Estimates for ideal, clean interfaces

tetragonal BaNb₄O₆(100)/cubic Co₂FeAl(100) | surrogate r²SCAN+rVV10 | work of separation 4.54 J m⁻²
hexagonal NbSe₂(0001)/W(100) [Pm3̄n] | surrogate r²SCAN+rVV10 | work of separation 2.27 J m⁻²
trigonal Ag₂F(011̄1)/tetragonal La₂O₂Te(103) | surrogate r²SCAN+rVV10 (remark: this method failed a lab check: work of separation) | work of separation 1.26 J m⁻²
Im-3m Fe(110) on P3121 GaPO4(0001) | surrogate r²SCAN+rVV10 (remark: this method failed a lab check: work of separation) | work of separation 1.93 J m⁻²
cubic TlBr(110)/trigonal AgScSe₂(0001) | surrogate r²SCAN+rVV10 | work of separation 0.76 J m⁻²
GaSe(0001) [P6̄m2]/tetragonal ZnSiAs₂(110) | surrogate r²SCAN+rVV10 | work of separation 0.2 J m⁻²
cubic LiZn(111)/tetragonal FePt(100) | surrogate r²SCAN+rVV10 | work of separation 3.07 J m⁻²
cubic ErMg(100)/cubic BN(110) | surrogate r²SCAN+rVV10 (remark: this method failed a lab check: work of separation) | work of separation 2.36 J m⁻²
tetragonal Y₂BiO₂(101)/cubic AlAs(110) | surrogate r²SCAN+rVV10 (remark: this method failed a lab check: work of separation) | work of separation 1.05 J m⁻²
cubic LiH(100)/orthorhombic Gd₃GaO₆(110) | surrogate r²SCAN+rVV10 | work of separation 0.63 J m⁻²
cubic Pt(111)/cubic Cs₂PtCl₆(111) | surrogate r²SCAN+rVV10 (remark: this method failed a lab check: work of separation) | work of separation 0.63 J m⁻²
cubic NbC(100)/rhombohedral LaCuO₂(011̄2) | surrogate r²SCAN+rVV10 (remark: this method failed a lab check: work of separation) | work of separation 1.17 J m⁻²
orthorhombic CuSe₂(101)/cubic Au(111) | surrogate r²SCAN+rVV10 | work of separation 1 J m⁻²
cubic MgAg(110)/cubic LiCl(100) | surrogate r²SCAN+rVV10 (remark: this method failed a lab check: work of separation) | work of separation 0.3 J m⁻²
I4/mmm TaNi2(001) on Fm-3m Au(100) | surrogate r²SCAN+rVV10 | work of separation 3.31 J m⁻²
Ni(111)/TiSi₂(111) (C49 structure) stack | surrogate r²SCAN+rVV10 (remark: this method has passed no lab check, and failed one on pairs that react) | work of separation 4.05 J m⁻²